Machine-learning estimates, not calculations

Crystal; Space group; System; Theory; Remark; Result
hexagonal boron nitride; -; substitutional silver on the boron site neighboring substitutional lithium on the boron site; ML-HSE06; shallow levels aren't counted; (-3/-2) level's depth below the conduction band minimum 1.7 eV
baddeleyite-type hafnia; -; substitutional scandium on the hafnium site neighboring interstitial nickel; ML-predicted HSE06; -; binding energy for Sc_Hf′ + Niᵢ••• ⇌ (Sc_Hf–Niᵢ)•• (positive = bound) 1.18 eV
zincblende gallium(III) arsenide; F4̄3m, cubic; substitutional boron on the gallium site neighboring substitutional cadmium on the gallium site; ML-estimated HSE06; -; binding energy for neutral pair from neutral constituents (positive = bound) 0.11 eV
2H-tungsten diselenide; P6₃/mmc, hexagonal; interstitial potassium neighboring interstitial nickel; ML-predicted HSE06; -; binding energy for Fermi level at the valence band maximum (positive = bound) -0.47 eV
AlN; P63mc; Mn migration by the interstitial mechanism, wurtzite, charge +3; ML-predicted HSE06; -; migration barrier 2.26 eV
bixbyite indium(III) oxide; Ia3̄, cubic; substitutional calcium on the indium site neighboring substitutional nitrogen on the oxygen site; estimated HSE06; -; binding energy for Fermi level at the host's own trapped hole's level (positive = bound) 1.95 eV
ZnTe; F-43m; vacancy of Te next to interstitial K; ML-HSE06; -; binding energy for V_Te•• + Kᵢ• ⇌ (V_Te–Kᵢ)••• (positive = bound) -0.43 eV
GaP; F-43m; Hf migration by the interstitial mechanism, zinc-blende, charge 0; ML-predicted HSE06; -; migration barrier 1.63 eV